# ML estimates for possibly hypothetical materials

hexagonal ZnS(10-10) [4H polytype]/orthorhombic PdS2(001) interface by ML-r2SCAN+rVV10 with HSE06 band edges → band offset VBM(ZnS) − VBM(PdS2) -0.97 eV
hexagonal InGaO3(11-20)/α-Ge3N4(10-10) interface by ML-r2SCAN+rVV10 with HSE06 band edges → band offset VBM(InGaO3) − VBM(Ge3N4) -1.37 eV
tetragonal CuAlS2(101)/rhombohedral perovskite CsGeI3(11-20) interface by ML-r2SCAN+rVV10 with HSE06 band edges → band offset VBM(CuAlS2) − VBM(CsGeI3) -0.53 eV
chalcopyrite CuAlTe2(110)/cubic Si(111) interface by ML-r2SCAN+rVV10 with HSE06 band edges → band offset VBM(CuAlTe2) − VBM(Si) -0.42 eV
trigonal Nd2O2Se(0001)/orthorhombic Ag2GeS3(110) interface by ML-r2SCAN+rVV10 with HSE06 band edges (remark: 4f levels left out) → band offset VBM(Nd2O2Se) − VBM(Ag2GeS3) 0.18 eV
orthorhombic CoAsS(010)/cubic Bi4Si3O12(110) interface by ML-r2SCAN+rVV10 with HSE06 band edges → band offset VBM(CoAsS) − VBM(Bi4Si3O12) 1.57 eV
rosiaite-type PbSb2O6(10-11)/tetragonal AlInP2(100) [zincblende (110)] interface by ML-r2SCAN+rVV10 with HSE06 band edges → band offset VBM(PbSb2O6) − VBM(AlInP2) -1.56 eV
Fm-3m SrS(100) on P63/mmc AgCoO2(0001) by ML-r2SCAN+rVV10 with HSE06 band edges → band offset VBM(SrS) − VBM(AgCoO2) -1.30 eV
cubic LiCl(100)/pyroxene-type BiGaO3(001) interface by ML-r2SCAN+rVV10 with HSE06 band edges → band offset VBM(LiCl) − VBM(BiGaO3) -0.72 eV
tetragonal MnF2(100)/cubic LaN(100) interface by ML-r2SCAN+rVV10 with HSE06 band edges → band offset VBM(MnF2) − VBM(LaN) -2.86 eV
tetragonal Sr2ZnN2(001)/orthorhombic Ag2GeS3(100) interface by ML-r2SCAN+rVV10 with HSE06 band edges → band offset VBM(Sr2ZnN2) − VBM(Ag2GeS3) 1.11 eV
tetragonal CuAlS2(110)/polar orthorhombic ZrO2(210) interface by ML-r2SCAN+rVV10 with HSE06 band edges → band offset VBM(CuAlS2) − VBM(ZrO2) 2.76 eV
NaCl-type LiI(100)/cubic GaAs(110) interface by ML-r2SCAN+rVV10 with HSE06 band edges → band offset VBM(LiI) − VBM(GaAs) -1.48 eV
cubic NaF(100)/orthorhombic MgTe2O5(110) interface, lattice match 2 by ML-r2SCAN+rVV10 with HSE06 band edges → band offset VBM(NaF) − VBM(MgTe2O5) -3.15 eV
rhombohedral Bi2Se3(0001)/B3 BeTe(111)B interface by ML-r2SCAN+rVV10 with HSE06 band edges → band offset VBM(Bi2Se3) − VBM(BeTe) -1.01 eV
orthorhombic SrZnO2(100)/cubic KBr(100) interface by ML-r2SCAN+rVV10 with HSE06 band edges → band offset VBM(SrZnO2) − VBM(KBr) 1.54 eV